Calculated results with some random noise added

According to approximate DFT-HSE06, C on O's site next to Si on Al's site in α-Al2O3 [R-3c] has a binding energy for C$_\text{O}^{•}$ + Si$_\text{Al}^{•}$ → (C$_\text{O}$–Si$_\text{Al}$)$^{••}$ (positive means attraction) of 0.9 eV.
According to approximate DFT-HSE06, the N$_\text{O}$–Va$_\text{O}$ center in hafnium oxide [Pca2$_1$] (remark: a level of N_O–v_O may be missing) has a binding energy for N$_\text{O}$′ + Va$_\text{O}^{•}$ → (N$_\text{O}$–Va$_\text{O}$)$^{×}$ (positive means attraction) of 0.27 eV.
At the approximate DFT-HSE06 level, the Al$_\text{Si}$–Va$_\text{C}$ center in 4H-silicon carbide shows a binding energy for neutral pair from neutral constituents (positive means attraction) of 3.31 eV.
According to approximate DFT-HSE06, the Be$_\text{Ga}$–In$_\text{Ga}$ center in gallium arsenide has a binding energy for Be$_\text{Ga}$′ + In$_\text{Ga}^{×}$ → (Be$_\text{Ga}$–In$_\text{Ga}$)′ (positive means attraction) of -0.39 eV.
At the approximate DFT-HSE06 level, Se on P's site next to Sn on In's site in zinc-blende InP [F-43m] shows a binding energy for E$_F$ at the CBM (positive means attraction) of -0.32 eV.
At the approximate DFT-HSE06 level, Al on Ti's site next to interstitial H in rutile TiO2 [P42/mnm] (remark: sensitive to the host's soft mode) shows a binding energy for Al$_\text{Ti}$′ + H$_\text{i}^{×}$ → (Al$_\text{Ti}$–H$_\text{i}$)′ (positive means attraction) of 0.23 eV.
According to approximate DFT-HSE06, the Ga$_\text{Mg}$–N$_\text{O}$ center in magnesium oxide has a binding energy for Ga$_\text{Mg}^{•}$ + N$_\text{O}^{•}$ → (Ga$_\text{Mg}$–N$_\text{O}$)$^{••}$ (positive means attraction) of -0.61 eV.
According to approximate DFT-HSE06, B on Si's site next to Y on Hf's site in HfSiO4 [I41/amd] has a binding energy for neutral pair from neutral constituents (positive means attraction) of 0.9 eV.
At the approximate DFT-HSE06 level, the Ca$_\text{Zr}$–Y$_\text{Zr}$ center in baddeleyite (zirconia) (remark: the host may rearrange around Ca_Zr–Y_Zr(0); the host may rearrange around Ca_Zr(0)) shows a binding energy for neutral pair from neutral constituents (positive means attraction) of 1.83 eV.
According to approximate DFT-HSE06, the C$_\text{O}$–Si$_\text{Ga}$ center in monoclinic gallium oxide (remark: C_O–Si_Ga(+5) may not be converged) has a binding energy for C$_\text{O}^{••••}$ + Si$_\text{Ga}^{•}$ → (C$_\text{O}$–Si$_\text{Ga}$)$^{•••••}$ (positive means attraction) of -0.52 eV.
At the approximate DFT-HSE06 level, Al on Zn's site next to N on O's site in InGaZnO4 [P2/m] (an ordered alloy) shows a binding energy for E$_F$ at the CBM (positive means attraction) of 0.64 eV.
At the approximate DFT-HSE06 level, the Mg$_\text{Hf}$–Sc$_\text{Hf}$ center in HZO [Pc] (alloy with ordered site occupancy) (remark: the host may rearrange around Mg_Hf(0)) shows a binding energy for Mg$_\text{Hf}^{×}$ + Sc$_\text{Hf}$′ → (Mg$_\text{Hf}$–Sc$_\text{Hf}$)′ (positive means attraction) of 0.7 eV.
At the approximate DFT-HSE06 level, Al on Ga's site next to B on Ga's site in wurtzite GaN [P63mc] shows a binding energy for neutral pair from neutral constituents (positive means attraction) of 0.08 eV.
According to approximate DFT-HSE06, the Al$_\text{Si}$–Na$_\text{i}$ center in silicon has a binding energy for Al$_\text{Si}$′ + Na$_\text{i}^{•}$ → (Al$_\text{Si}$–Na$_\text{i}$)$^{×}$ (positive means attraction) of 0.64 eV.
According to approximate DFT-HSE06, Al on La's site next to Zr on La's site in hexagonal La2O3 [P-3m1] (remark: the host may rearrange around Al_La–Zr_La(+2)) has a binding energy for Fermi level at the host's own trapped hole's level (positive means attraction) of 0.36 eV.
According to approximate DFT-HSE06, the Mg$_\text{Ga}$–Va$_\text{Ga}$ center in gallium phosphide (remark: Mg_Ga–v_Ga can rearrange into a lower defect; v_Ga can rearrange into a lower defect) has a binding energy for Mg$_\text{Ga}$′ + Va$_\text{Ga}$′′′ → (Mg$_\text{Ga}$–Va$_\text{Ga}$)′′′′ (positive means attraction) of -0.81 eV.
According to approximate DFT-HSE06, the Sn$_\text{In}$–Sn$_\text{In}$ center in bixbyite indium oxide has a binding energy for Sn$_\text{In}^{•}$ + Sn$_\text{In}^{•}$ → (Sn$_\text{In}$–Sn$_\text{In}$)$^{••}$ (positive means attraction) of -0.24 eV.
According to approximate DFT-HSE06, the H$_\text{i}$–H$_\text{i}$ center in zinc telluride has a binding energy for neutral pair from neutral constituents (positive means attraction) of 3.53 eV.
According to approximate DFT-HSE06, the Be$_\text{Al}$–Si$_\text{Al}$ center in aluminum nitride has a binding energy for neutral pair from neutral constituents (positive means attraction) of 4.73 eV.
At the approximate DFT-HSE06 level, the Ga$_\text{Sn}$–Ta$_\text{Sn}$ center in rutile tin dioxide shows a binding energy for Ga$_\text{Sn}^{×}$ + Ta$_\text{Sn}^{•}$ → (Ga$_\text{Sn}$–Ta$_\text{Sn}$)$^{•}$ (positive means attraction) of 0.14 eV.